CCrInZr2 (P4/mmm); ML-DFT-r2SCAN; states at the Fermi level: 0.352 per eV per atom
Mg3Nb4SbSe8 (I4/mmm); ML-r2SCAN+rVV10; states at the Fermi level: 0.326 per eV per atom
HfNb (Pbcm); ML-DFT-r2SCAN; states at the Fermi level: 1.14 per eV per atom
Au2Ca5Fe2 (Cmce); ML-DFT-r2SCAN; states at the Fermi level: 0.599 per eV per atom
Hf6Zr4Ga3Pd2Au2 (F-43m); ML-DFT-r2SCAN; states at the Fermi level: 0.576 per eV per atom
AsBa6P2 (C2/m); ML-r2SCAN+rVV10; states at the Fermi level: 0.287 per eV per atom
Pd6Ta2TiW4 (Pm-3m); ML-DFT-r2SCAN; states at the Fermi level: 0.699 per eV per atom
Ca2Si3Ga (P63/mmc); ML-DFT-r2SCAN; states at the Fermi level: 0.305 per eV per atom
BiCa8In2W (F222); ML-DFT-r2SCAN; states at the Fermi level: 0.474 per eV per atom
Ga7Li4Pd3Sc4 (Cmmm); ML-DFT-r2SCAN; states at the Fermi level: 0.388 per eV per atom
In4YZr6 (R-3m); ML-DFT-r2SCAN; states at the Fermi level: 0.84 per eV per atom
Ga2Ge2La (P4/nmm); ML-DFT-r2SCAN; states at the Fermi level: 0.317 per eV per atom